Machine-learning estimates, not calculations

Calculations on Pnma La2TiO5(100) on Fm-3m AgCl(110) with estimated r2SCAN+rVV10 yield a work per unit area to separate the interface into two free surfaces of 1.35 J/m².

With estimated r2SCAN+rVV10, we obtain for Pb(111)/Hf-terminated SrHfO3(101) (remark: this method failed a lab check: a work of adhesion's change between two substrates) a reversible work per unit area to separate the interface into two free surfaces of 0.62 J/m².

Calculations on TiSi2(001) [Fddd] deposited on body-centered cubic Nb(111) with estimated r2SCAN+rVV10 yield a work per unit area to separate the interface into two free surfaces of 4.21 J/m².

With estimated r2SCAN+rVV10, we obtain for orthorhombic V2C(010) deposited on orthorhombic CaTi2O4(001) a work per unit area to separate the interface into two free surfaces of 3.48 J/m².

Calculations on tetragonal Ta5Si3(110) deposited on cubic PdCu3(110) with estimated r2SCAN+rVV10 yield a work per unit area to separate the interface into two free surfaces of 4.59 J/m².

Calculations on trigonal Ta2C(0001) deposited on cubic Pd13Te3(111) with estimated r2SCAN+rVV10 yield a work per unit area to separate the interface into two free surfaces of 4.3 J/m².

With estimated r2SCAN+rVV10, we obtain for Rh(111)/MoB2(10−14) (remark: this method has passed no lab check, and failed one on pairs that react) a reversible work per unit area to separate the interface into two free surfaces of 4.34 J/m².

Calculations on cubic HfW2(111) deposited on cubic ThN(111) with estimated r2SCAN+rVV10 yield a work per unit area to separate the interface into two free surfaces of 3.76 J/m².